Ti5Si4(001) deposited on CaAl4O7(100) by ML-r2SCAN+rVV10 with HSE06 band edges (remark: this method failed a lab check) => electron barrier 1.32 eV